ML-r²SCAN predicts that the (001) K₂TiSi₆O₁₅ surface [Cc] (from the bulk band edges) has an ionization energy of 7.15 eV.